Estimated by a model fitted to DFT

According to ML-predicted r2SCAN+rVV10, Fm3̄m Cu(110) on top of I4/mmm WSi₂(001) has an ideal work of separation of 3.28 J m⁻².

According to ML-predicted r2SCAN+rVV10, Im-3m W(111) on Cmc21 WP2(010) has an ideal work of separation of 3.71 J m⁻².

According to ML-predicted r2SCAN+rVV10, Pnma SrV₂O₆(100) on top of P2₁/m V₂O₅(001) has an ideal work of separation of 0.3 J m⁻².

According to ML-predicted r2SCAN+rVV10, P6̄m2 TaN(101̄0) on top of I4₁/a BaMoO₄(001) (remark: this method failed a lab check: work of separation) has an ideal work of separation of 0.96 J m⁻².

According to ML-predicted r2SCAN+rVV10, I4₁/amd YSi₂(103) on top of Fm3̄m NaCl(110) (remark: this method failed a lab check: work of separation) has an ideal work of separation of 0.36 J m⁻².

At the ML-predicted r2SCAN+rVV10 level, P4₂/mnm Ti₂N(110) on top of P3̄m1 SrMg₂N₂(0001) (remark: this method failed a lab check: work of separation) shows an ideal work of separation of 2.66 J m⁻².

According to ML-predicted r2SCAN+rVV10, P6₃/mmc Re(101̄1) on top of Pm3̄m LaZn(100) has an ideal work of separation of 3.85 J m⁻².

At the ML-predicted r2SCAN+rVV10 level, I4/mcm Mo₅Ge₃(110) on top of Pm3̄m CsPbF₃(110) (remark: this method failed a lab check: work of separation) shows an ideal work of separation of 1.03 J m⁻².

At the ML-predicted r2SCAN+rVV10 level, Pm-3m YMg(100) on P-3m1 Nd2O3(0001) (remark: this method failed a lab check: work of separation) shows an ideal work of separation of 1.53 J m⁻².

At the ML-predicted r2SCAN+rVV10 level, Pm3̄m AuZn(111) on top of Fd3̄m LuIr₂(111) shows an ideal work of separation of 3.22 J m⁻².

At the ML-predicted r2SCAN+rVV10 level, Pm3̄m ZrRu(111) on top of P6₃/mmc ZrNi₃(0001) shows an ideal work of separation of 4.07 J m⁻².

At the ML-predicted r2SCAN+rVV10 level, P42/mnm FeGa3(101) on P4/nmm LiOH(001) shows an ideal work of separation of 0.36 J m⁻².

At the ML-predicted r2SCAN+rVV10 level, P63/mmc Tm(0001) on Pm-3m SrMg(110) shows an ideal work of separation of 1.64 J m⁻².

According to ML-predicted r2SCAN+rVV10, P3̄m1 BaMg₂Bi₂(0001) on top of R3̄m Ge₄As₂Te₇(0001) has an ideal work of separation of 0.46 J m⁻².

According to ML-predicted r2SCAN+rVV10, P6/mmm TaB₂(101̄2) on top of I4₁/amd GdVO₄(100) (remark: this method failed a lab check: work of separation) has an ideal work of separation of 1.78 J m⁻².

According to ML-predicted r2SCAN+rVV10, Fm3̄m CoSi₂(111) on top of Fm3̄m BaS(100) (remark: this method failed a lab check: work of separation) has an ideal work of separation of 0.75 J m⁻².

According to ML-predicted r2SCAN+rVV10, P4₂/mnm TaO₂(100) on top of Fm3̄m InTe(111) has an ideal work of separation of 0.44 J m⁻².

According to ML-predicted r2SCAN+rVV10, P3̄m1 Ta₂C(011̄1) on top of Pm3̄m CsBr(110) (remark: this method failed a lab check: work of separation) has an ideal work of separation of 0.51 J m⁻².

According to ML-predicted r2SCAN+rVV10, P6₃/mmc NiSb(101̄1) on top of P3̄m1 Ag₂F(011̄1) has an ideal work of separation of 1.62 J m⁻².

According to ML-predicted r2SCAN+rVV10, Fm-3m HoTe(100) on Pm-3n Nb3Ge(110) has an ideal work of separation of 2.22 J m⁻².

At the ML-predicted r2SCAN+rVV10 level, Im3̄m V(110) on top of Pnnm PtGe₂(101) shows an ideal work of separation of 3.83 J m⁻².

According to ML-predicted r2SCAN+rVV10, Pnma ZrGe(110) on top of I4/mmm In(110) has an ideal work of separation of 1.58 J m⁻².

According to ML-predicted r2SCAN+rVV10, Fm3̄m Co(111) on top of I4₁/amd Mo₂N(001) has an ideal work of separation of 3.6 J m⁻².

At the ML-predicted r2SCAN+rVV10 level, I4/mmm HfH₂(112) on top of Pmc2₁ AlGaN₂(010) [wurtzite (10-10)] (remark: this method failed a lab check: work of separation) shows an ideal work of separation of 3.22 J m⁻².